These calculated values have been blurred a little, so none is exact.

Going by approximate r²SCAN, the activation energy for diffusion (E_a) for vacancy-mediated Cu diffusion on the Nb sublattice in cubic Nb (Im3̄m, bcc) should be about 4.0 eV.
The E_seg relative to the bulk obtained with approximate r2SCAN (VASP, relaxed) for the arsenic dopant replacing silicon at site 1 of atomic plane 4 (coordinated by 4 Si) at the interface between silicon and amorphous Ti₀.₅₀Si₀.₅₀, wide sample 6 is -0.3 eV.
In this work, the ΔE_seg (Si₀.₅Ge₀.₅ bulk → interface) for interstitial O at the Si₀.₅Ge₀.₅/Si(001) interface (0.84×10¹⁴/cm²) (remark: the alloy is an ordered stand-in) at the approximate r²SCAN level is about 0.1 eV.
For Sc incorporated on the Hf sublattice adjacent to Sn incorporated on the Hf sublattice in monoclinic HfO₂, the association energy (> 0 is attractive) for neutral pair from neutral constituents expected from approximate HSE06 is -0.1 eV.
